Machine-learning estimates, not calculations

| crystal | functional | remark | result |
|---|---|---|---|
| hexagonal Nb₃Se₄(101̄0)/rhombohedral Ge₄As₂Te₇(0001) | ML-predicted r²SCAN+rVV10 | this method failed a lab check: work of separation | separation work 0.87 J/m2 |
| rhombohedral MoB₂(101̄4)/α-MoB(001) | ML-predicted r²SCAN+rVV10 | - | separation work 3.75 J/m2 |
| rock-salt ThSe(100)/fcc Al(100) | ML-predicted r²SCAN+rVV10 | - | separation work 1.43 J/m2 |
| cubic Si(110)/half-Heusler YPtSb(110) | ML-predicted r²SCAN+rVV10 | - | separation work 2.07 J/m2 |
| orthorhombic ZrGe₂(001)/hexagonal AlN(112̄0) | ML-predicted r²SCAN+rVV10 | this method failed a lab check: work of separation | separation work 1.68 J/m2 |
| tetragonal InBi(001)/hexagonal Cd(0001) | ML-predicted r²SCAN+rVV10 | - | separation work 0.54 J/m2 |
| orthorhombic perovskite-structured LaGaO₃(120) covered by Ca(111) | ML-predicted r²SCAN+rVV10 | this method failed a lab check: a work of adhesion's change between two substrates | ideal work of separation (W_sep) 2.08 J/m2 |
| bismite-structured Bi₂O₃(010) covered by In(101) | ML-predicted r²SCAN+rVV10 | this method failed a lab check: a work of adhesion's change between two substrates | ideal work of separation (W_sep) 0.59 J/m2 |
| tetragonal CoPt(101)/cubic TiNiSn(110) | ML-predicted r²SCAN+rVV10 | this method failed a lab check: work of separation | separation work 3.75 J/m2 |
| P63/mmc LiNbO2(0001) on Fm-3m RbI(110) | ML-predicted r²SCAN+rVV10 | - | separation work 0.42 J/m2 |
| P-3m1 ZrTe2(0001) on P63/mmc MnTe(0001) | ML-predicted r²SCAN+rVV10 | this method failed a lab check: work of separation | separation work 0.3 J/m2 |
| hexagonal Tm(101̄0)/tetragonal Co₂B(211) | ML-predicted r²SCAN+rVV10 | - | separation work 4.13 J/m2 |
| tetragonal Ta₃B₂(110)/TiO₂(110) [P4₂/mnm] | ML-predicted r²SCAN+rVV10 | this method failed a lab check: work of separation | separation work 2.92 J/m2 |
| orthorhombic Pt₃Ge₂(101)/rhombohedral Y₂C(101̄4) | ML-predicted r²SCAN+rVV10 | - | separation work 2.88 J/m2 |
| monoclinic Nb₆C₅(021)/orthorhombic YGe(010) | ML-predicted r²SCAN+rVV10 | - | separation work 2.46 J/m2 |
| orthorhombic BaSiO₃(001)/tetragonal GeO₂(100) | ML-predicted r²SCAN+rVV10 | - | separation work 0.66 J/m2 |